Neural-network predictions for known or invented materials (not simulated directly):

Ta8S (space group R-3) / ML-r2SCAN / modulus of rigidity (G) 68 GPa